ML-HSE06 predicts that N₇Sc₆Y₃Zr₃ [P3m1] has a predicted band gap of 0.0 eV. ML-HSE06 predicts that Ba₃GeP₆Sn₂ [P321] has a predicted band gap of 1.2 eV. ML-HSE06 gives Pb3BiMgTe5 [R3m] a predicted band gap of 0.0 eV. ML-HSE06 predicts that Pt15MnSe16 [Fmmm] has a predicted band gap of 0.8 eV. ML-HSE06 gives O₈TeWZr [P1] a predicted band gap of 3.9 eV. ML-HSE06 predicts that CuK₂O₁₂P₄ [P2₁/c] has a predicted band gap of 4.6 eV. ML-HSE06 with spin-orbit coupling predicts that Cs2CuSb7Te21As8 [P31c] has a predicted band gap of 0.5 eV. ML-HSE06 predicts that C₃H₉NO₃S [P2₁2₁2₁] has a predicted band gap of 7.3 eV. ML-DD-r2SCANH with spin-orbit coupling gives CdSe₄Zn₃ [I4̄2m] a predicted band gap of 2.4 eV. ML-HSE06 gives B₂Cu₂Nb₆Te₁₃Ti₅ [P2/m] a predicted band gap of 0.0 eV. ML-HSE06 gives PrV2O6(IO3) [Pbcm] (remark: 4f levels left out) a predicted band gap of 4.0 eV. ML-HSE06 predicts that Sc2SiO4(CO3) [R3] has a predicted band gap of 6.0 eV. ML-HSE06 predicts that Ge₄Mg₄Rb₁₀S₁₇ [P4̄b2] has a predicted band gap of 3.6 eV. ML-HSE06 gives Cu3NiTe3Se [R3m] a predicted band gap of 0.0 eV. ML-HSE06 predicts that O₄Sc₂Sr [C2/m] has a predicted band gap of 5.1 eV. ML-HSE06 with spin-orbit coupling gives HfO₁₅Tl₆W₃Zn [R3̄] a predicted band gap of 3.3 eV.